Output of a DFT surrogate for known or invented materials (not simulated directly)

ML-r²SCAN gives calcium iron molybdenum oxide (Ca₂Fe₃MoO₉) [Ia3̄] an optical permittivity ε_opt of 7.71.
ML-r²SCAN predicts that intermetallic Rh₂Nb₃ [Pc] has a compression modulus of 221 GPa.
ML-r2SCAN+rVV10, averaged at 300 K gives SiO(SeO₃) [Pna2₁] a ⟨mh*⟩ of 4.4 m_0.
ML-r²SCAN gives the (151) surface of Ca3Mg2Ag [Cmmm] a surface energy per unit area of 0.64 J m-2.
ML-r2SCAN+rVV10 predicts that fülöppite Pb₃Sb₈S₁₅ has a compression modulus of 27.1 GPa.
ML-r2SCANh predicts that PtGe₁₁O₂₄ [C2/c] has an estimated E_gap of 3.36 eV.
ML-r²SCAN gives Al₂Ge₃O₉ [P1̄] an enthalpy of formation of -2.35 eV atom⁻¹.
ML-r2SCAN+rVV10 gives cesium silver hafnium telluride (Cs₂Ag₂HfTe₄) [C222] a shear modulus of 12.1 GPa.